Surrogate-model predictions

Q: What does ML-predicted r²SCAN+rVV10 give for P6/mmm YB2(10-11) on I41/a CaWO4(101) (remark: this method failed a lab check: work of separation)?
A: The W$_{sep}$ is 1.3 J m⁻².

Q: What does ML-predicted r²SCAN+rVV10 give for hexagonal Ru(0001) deposited on trigonal BeF$_2$(10$\bar{1}$1) (remark: this method failed a lab check: work of separation)?
A: The W$_{sep}$ is 0.73 J m⁻².

Task: estimate the ML-predicted r²SCAN+rVV10 result for I4/m Ti5Te4(100) on Fm-3m Cs2GeF6(110) (remark: this method failed a lab check: work of separation).
Answer: W$_{sep}$ 0.2 J m⁻²

Q: What does ML-predicted r²SCAN+rVV10 give for cubic TmIn$_3$(110) deposited on hexagonal TiB$_2$(10$\bar{1}$1)?
A: The W$_{sep}$ is 2.31 J m⁻².

Task: estimate the ML-predicted r²SCAN+rVV10 result for P4132 Ta3Al2C(100) on P63/mmc Co(10-11).
Answer: W$_{sep}$ 4.02 J m⁻²

Task: estimate the ML-predicted r²SCAN+rVV10 result for P63/mmc Er(0001) on I4/mmm Pr2O2Te(101) (remark: this method failed a lab check: work of separation).
Answer: W$_{sep}$ 1.35 J m⁻²

Task: estimate the ML-predicted r²SCAN+rVV10 result for orthorhombic CuSe$_2$(101) deposited on cubic TmTl(110).
Answer: W$_{sep}$ 2.21 J m⁻²

Q: What does ML-predicted r²SCAN+rVV10 give for hexagonal SrPd$_5$(10$\bar{1}$0) deposited on hexagonal ZrNi$_3$(10$\bar{1}$0)?
A: The W$_{sep}$ is 4.17 J m⁻².

Q: What does ML-predicted r²SCAN+rVV10 give for cubic PaN(100) deposited on tetragonal NbIr(101)?
A: The W$_{sep}$ is 3.39 J m⁻².

Task: estimate the ML-predicted r²SCAN+rVV10 result for tetragonal NbPd$_3$(001) deposited on cubic SrF$_2$(110) (remark: this method failed a lab check: work of separation).
Answer: W$_{sep}$ 1.08 J m⁻²

Task: estimate the ML-predicted r²SCAN+rVV10 result for cubic Pb(100) deposited on cubic TbAs(100).
Answer: W$_{sep}$ 0.8 J m⁻²

Q: What does ML-predicted r²SCAN+rVV10 give for cubic NiMnSb(111) deposited on hexagonal SrPd$_5$(10$\bar{1}$0)?
A: The W$_{sep}$ is 3.92 J m⁻².